LaPuAsF (P4/nmm) by ML-DFT-r2SCAN -> average interband ε₂ between 800 and 2500 nm 11
NiSi6Ir5 (Cmmm) by ML-DFT-r2SCAN -> average interband ε₂ between 800 and 2500 nm 24
SrPdTe2S4 (#121) by ML-r2SCAN+rVV10 -> average interband ε₂ between 800 and 2500 nm 21
Nb2Se (#129) by ML-DFT-r2SCAN -> average interband ε₂ between 800 and 2500 nm 41
Cu3NiAgTe3Rh3O22 (#15) by ML-r2SCAN+U -> average interband ε₂ between 800 and 2500 nm 6
V2Ge9W (Cmcm) by ML-DFT-r2SCAN -> average interband ε₂ between 800 and 2500 nm 25
Y2O (#166) by ML-r2SCAN+rVV10 -> average interband ε₂ between 800 and 2500 nm 20
Ba3SrPt8 (#160) by ML-DFT-r2SCAN -> average interband ε₂ between 800 and 2500 nm 20
Pt2ZnSi2 (#11) by ML-DFT-r2SCAN -> average interband ε₂ between 800 and 2500 nm 19
SmCa4Ag (#216) by ML-DFT-r2SCAN -> average interband ε₂ between 800 and 2500 nm 38
La2YZr6Si3 (#175) by ML-DFT-r2SCAN -> average interband ε₂ between 800 and 2500 nm 41
PtIr3 (#63) by ML-DFT-r2SCAN -> average interband ε₂ between 800 and 2500 nm 83
HfTiPt6 (#123) by ML-DFT-r2SCAN -> average interband ε₂ between 800 and 2500 nm 24
YSc5Rh6 (Cmmm) by ML-DFT-r2SCAN -> average interband ε₂ between 800 and 2500 nm 39
Ce2Y24Fe3BiTe9 (Pm) by ML-r2SCAN+rVV10 -> average interband ε₂ between 800 and 2500 nm 29
FeZnAuAl (#216) by ML-DFT-r2SCAN -> average interband ε₂ between 800 and 2500 nm 38
MnGa8CoAu5 (P4/m) by ML-DFT-r2SCAN -> average interband ε₂ between 800 and 2500 nm 49
YCu2ZnGa (#10) by ML-DFT-r2SCAN -> average interband ε₂ between 800 and 2500 nm 39
Al21Ni3Mo6Rh7Au6 (#36) by ML-DFT-r2SCAN -> average interband ε₂ between 800 and 2500 nm 34
CaMgCuAl (#12) by ML-DFT-r2SCAN -> average interband ε₂ between 800 and 2500 nm 41
YCo6Si6 (#191) by ML-DFT-r2SCAN -> average interband ε₂ between 800 and 2500 nm 29
V2CoB2 (#71) by ML-DFT-r2SCAN -> average interband ε₂ between 800 and 2500 nm 44
Ni5B3 (C2) by ML-DFT-r2SCAN -> average interband ε₂ between 800 and 2500 nm 45
PdPt4Cu4 (#139) by ML-DFT-r2SCAN -> average interband ε₂ between 800 and 2500 nm 47